A fitted model's guesses for real and hypothetical materials:

ML-HSE06 with spin–orbit coupling run on In0.875Al0.125As/Zn0.1875Cd0.8125Se on GaSb(001) (remark: this method failed a lab check) finished: conduction band lineup (Zn0.1875Cd0.8125Se measured from In0.875Al0.125As) = 0.2 eV
ML-DFT-HSE06 run on SbO5V in P1 (remark: without LO-TO splitting) finished: highest phonon wavenumber at q = 0 (without LO–TO splitting) = 1019 cm-1
an ML model of a dielectric-dependent hybrid with spin–orbit coupling run on β-Al1.5Ga0.5O3/β-Al0.75In0.5Ga0.75O3 interface on a (001) β-Ga2O3 substrate (remark: this method failed a lab check) finished: valence band lineup (β-Al1.5Ga0.5O3 measured from β-Al0.75In0.5Ga0.75O3) = -0.4 eV
ML-DFT-r2SCAN run on SrNiIr2Ga4 intermetallic in R-3m finished: electrical resistivity at 300 K = 24 uOhm cm